## Ru(11-20) contact to 1L PtSe2
ML-r2SCAN+rVV10 with HSE06 band edges results
remark: this method failed a lab check
Φ_Bn: 1.53 eV

## NiSi2(110) contact to 1L ZrS2
ML-r2SCAN+rVV10 with HSE06 band edges results
remark: this method failed a lab check
Φ_Bn: 0.35 eV

## monolayer ZrS3 on Al(110)
ML-r2SCAN+rVV10 with HSE06 band edges results
remark: this method failed a lab check
Φ_Bn: 0.09 eV

## Pb(111) contact to 1L GaS
ML-r2SCAN+rVV10 with HSE06 band edges results
remark: this method failed a lab check
Φ_Bn: 0.45 eV

## monolayer SnO on Mg(10-10)
ML-r2SCAN+rVV10 with HSE06 band edges results
remark: this method failed a lab check
Φ_Bn: 1.48 eV

## monolayer ZrS2 on VS2
ML-r2SCAN+rVV10 with HSE06 band edges results
remark: this method failed a lab check
Φ_Bn: 0.59 eV

## Td-WTe2 contact to 1L Sb2Te3
ML-r2SCAN+rVV10 with HSE06 band edges results
remark: this method failed a lab check
Φ_Bn: 0.29 eV

## monolayer Bi2Se3 on TiTe2
ML-r2SCAN+rVV10 with HSE06 band edges results
remark: this method failed a lab check
Φ_Bn: -0.37 eV

## Pt(111) contact to 1L PbI2
ML-r2SCAN+rVV10 with HSE06 band edges results
remark: this method failed a lab check
Φ_Bn: 0.59 eV

## Pd(110) contact to 1L MoTe2
ML-r2SCAN+rVV10 with HSE06 band edges results
remark: this method failed a lab check
Φ_Bn: 0.85 eV

## Au(111) contact to 1L SnO
ML-r2SCAN+rVV10 with HSE06 band edges results
remark: this method failed a lab check
Φ_Bn: 1.49 eV

## Pd(100) contact to 1L TiS3
ML-r2SCAN+rVV10 with HSE06 band edges results
remark: this method failed a lab check
Φ_Bn: 0.30 eV

## monolayer WSSe (Se side down) on AuAl2(111)
ML-r2SCAN+rVV10 with HSE06 band edges results
remark: this method failed a lab check
Φ_Bn: 0.86 eV

## PdBi2 contact to 1L GaTe
ML-r2SCAN+rVV10 with HSE06 band edges results
remark: this method failed a lab check
Φ_Bn: 0.38 eV

## Ni(100) contact to 1L ZrS2
ML-r2SCAN+rVV10 with HSE06 band edges results
remark: this method failed a lab check
Φ_Bn: 0.54 eV

## Ir(110) contact to 1L GeSe
ML-r2SCAN+rVV10 with HSE06 band edges results
remark: this method failed a lab check
Φ_Bn: 0.83 eV

## monolayer HfS2 on TaC(100)
ML-r2SCAN+rVV10 with HSE06 band edges results
remark: this method failed a lab check
Φ_Bn: 0.25 eV

## Cu(111) contact to 1L phosphorene
ML-r2SCAN+rVV10 with HSE06 band edges results
remark: this method failed a lab check
Φ_Bn: 0.46 eV

## monolayer MoSSe (Se side down) on RhTe2
ML-r2SCAN+rVV10 with HSE06 band edges results
remark: this method failed a lab check
Φ_Bn: 1.19 eV

## Rh(100) contact to 1L WSSe (S side down)
ML-r2SCAN+rVV10 with HSE06 band edges results
remark: this method failed a lab check
Φ_Bn: 0.80 eV

## monolayer SnS2 on ZrSiS
ML-r2SCAN+rVV10 with HSE06 band edges results
remark: this method failed a lab check
Φ_Bn: 0.26 eV

## Ti(10-10) contact to 1L h-BN
ML-r2SCAN+rVV10 with HSE06 band edges results
remark: this method failed a lab check
Φ_Bn: 1.81 eV

## NiSi2(110) contact to 1L ZrS3
ML-r2SCAN+rVV10 with HSE06 band edges results
remark: this method failed a lab check
Φ_Bn: 0.10 eV

## monolayer GaSe on Co(0001)
ML-r2SCAN+rVV10 with HSE06 band edges results
remark: this method failed a lab check
Φ_Bn: 0.74 eV